Estimates from a network trained on simulations for materials that may not exist (not first-principles results):

Ti2CoS4 (space group P2/c) was studied in ML-HSE06 hybrid DFT, where its predicted band gap Eg equals 0.00 eV.
Within ML-HSEsol, PaCsS3 (space group Pm-3m) is found to have a predicted band gap Eg of 2.10 eV.
Within ML-HSE06 hybrid DFT, Sc2CdO4 (space group Imma) is found to have a predicted band gap Eg of 4.41 eV.
Within ML-HSE06 hybrid DFT, Ni8FeCd3Te14S (space group P6_3/m) is found to have a predicted band gap Eg of 0.00 eV.